Sn₂Zn₃PdSc₃ (No. 189) by ML-r²SCAN => spectral width of the hyperbolic regime 0.000 eV
TiRuZn₂ (No. 123) by ML-r²SCAN => spectral width of the hyperbolic regime 0.000 eV
Zn₂Au₃Sr (No. 191) by ML-r²SCAN => spectral width of the hyperbolic regime 0.000 eV
cobalt diselenide (No. 164) by ML-r²SCAN => spectral width of the hyperbolic regime 0.000 eV
Ag₂Pr₂Ba₃ (No. 12) by ML-r²SCAN => spectral width of the hyperbolic regime 0.000 eV
BaSn2In3 (P6/mmm) by ML-r²SCAN => spectral width of the hyperbolic regime 0.000 eV
Sn₆Mn₆Tm (No. 191) by ML-r²SCAN => spectral width of the hyperbolic regime 0.000 eV
RhSn₄CoCaBa (No. 69) by ML-r²SCAN => spectral width of the hyperbolic regime 0.000 eV